Predictions of a model fitted to DFT for real and hypothetical materials:

| crystal | method | remark | result |
|---|---|---|---|
| PtP2(110)/LaGaO3(001) heterojunction | ML-r2SCAN+rVV10 with HSE06 band edges | - | hole barrier from PtP2 into LaGaO3 2.65 eV |
| Fd-3m Lu2Ti2O7(110) on Pmc21 ScAlN2(110) [wurtzite (10-10)] | ML-r2SCAN+rVV10 with HSE06 band edges | - | hole barrier from Lu2Ti2O7 into ScAlN2 -1.76 eV |
| PbSe(110)/CaZn2As2(10-11) heterojunction | ML-r2SCAN+rVV10 with HSE06 band edges | - | hole barrier from PbSe into CaZn2As2 -0.69 eV |
| BaF2(111)/Pr2O2Te(101) heterojunction, lattice match 2 | ML-r2SCAN+rVV10 with HSE06 band edges | 4f levels left out | hole barrier from BaF2 into Pr2O2Te -5.83 eV |
| P63mc ZnO(11-20) on P-43m Cu3TaSe4(110) | ML-r2SCAN+rVV10 with HSE06 band edges | - | hole barrier from ZnO into Cu3TaSe4 -1.41 eV |
| Pbcm CaNb2O4(100) on F-43m HoNiSb(100) | ML-r2SCAN+rVV10 with HSE06 band edges | 4f levels left out | hole barrier from CaNb2O4 into HoNiSb -0.21 eV |
| Ge(110)/NaH(100) heterojunction | ML-r2SCAN+rVV10 with HSE06 band edges | - | hole barrier from Ge into NaH 2.06 eV |
| Fm-3m KH(100) on F-43m InP(100) | ML-r2SCAN+rVV10 with HSE06 band edges | - | hole barrier from KH into InP -1.80 eV |
| Gd2Ti2O7(110)/Ag2GeS3(110) heterojunction | ML-r2SCAN+rVV10 with HSE06 band edges | 4f levels left out | hole barrier from Gd2Ti2O7 into Ag2GeS3 -2.21 eV |
| AlPO4(0001)/AlGaN2(100) [wurtzite (11-20)] heterojunction | ML-r2SCAN+rVV10 with HSE06 band edges | - | hole barrier from AlPO4 into AlGaN2 -2.36 eV |
| PrScO3(001)/InGaAs2(100) [zincblende (110)] heterojunction | ML-r2SCAN+rVV10 with HSE06 band edges | 4f levels left out | hole barrier from PrScO3 into InGaAs2 -2.84 eV |
| SrO(100)/ZnO(10-10) heterojunction | ML-r2SCAN+rVV10 with HSE06 band edges | - | hole barrier from SrO into ZnO 0.10 eV |